According to ML-DFT-r2SCAN, Be2Pd3TaV [C2/m] has a ratio of absorption cross-section to particle volume for a small sphere suspended in water at wavelengths of 700 to 1350 nm of 4.05 μm²/μm³.

According to ML-DFT-r2SCAN, Sc8GaCu8Sn3 [Imma] has a ratio of absorption cross-section to particle volume for a small sphere suspended in water at wavelengths of 700 to 1350 nm of 6.20 μm²/μm³.

According to ML-DFT-r2SCAN, Hf2SbSc [I-4] has a ratio of absorption cross-section to particle volume for a small sphere suspended in water at wavelengths of 700 to 1350 nm of 5.58 μm²/μm³.

According to ML-DFT-r2SCAN, AuInNi4 [C2/m] has a ratio of absorption cross-section to particle volume for a small sphere suspended in water at wavelengths of 700 to 1350 nm of 4.90 μm²/μm³.